Estimates for ideal, clean interfaces

{"formula": "cubic Pd₃Sn (111)/cubic LaRu₂ (111) junction", "xc": "surrogate r²SCAN+rVV10", "work of separation [J/m²]": 2.81}
{"formula": "hcp Os (101̄1)/cubic ScPd₃ (100) junction", "xc": "surrogate r²SCAN+rVV10", "work of separation [J/m²]": 4.55}
{"formula": "hexagonal Hf (101̄0)/orthorhombic Ti₃B₄ (001) junction", "xc": "surrogate r²SCAN+rVV10", "work of separation [J/m²]": 3.53}
{"formula": "orthorhombic Cr₃C₂ (001)/tetragonal YSi₂ (001) junction", "xc": "surrogate r²SCAN+rVV10", "work of separation [J/m²]": 4.05}
{"formula": "P212121 Ag2SiO3(011) on Fm-3m BaF2(110)", "xc": "surrogate r²SCAN+rVV10", "work of separation [J/m²]": 1.03}
{"formula": "C49 ZrSi₂ (010)/trigonal Ge₂Sb₂Te₅ (0001) junction", "xc": "surrogate r²SCAN+rVV10", "remark": "this method failed a lab check: work of separation", "work of separation [J/m²]": 1.65}
{"formula": "trigonal HfS₂ (0001)/cubic SrSe (100) junction", "xc": "surrogate r²SCAN+rVV10", "work of separation [J/m²]": 0.32}
{"formula": "P4/nmm LaOF(100) on Fm-3m RbCl(110)", "xc": "surrogate r²SCAN+rVV10", "work of separation [J/m²]": 0.42}
{"formula": "B2 VTc (100)/hexagonal AlN (101̄0) junction", "xc": "surrogate r²SCAN+rVV10", "remark": "this method failed a lab check: work of separation", "work of separation [J/m²]": 2.77}
{"formula": "cubic HoTe (100)/hexagonal Sr (101̄0) junction", "xc": "surrogate r²SCAN+rVV10", "work of separation [J/m²]": 0.92}
{"formula": "2H-AgAlO₂ (101̄0)/tetragonal Cu₂ZnGeSe₄ (101) junction", "xc": "surrogate r²SCAN+rVV10", "work of separation [J/m²]": 0.66}
{"formula": "cubic AlSb (110)/cubic MgSe₂ (100) junction", "xc": "surrogate r²SCAN+rVV10", "work of separation [J/m²]": 0.48}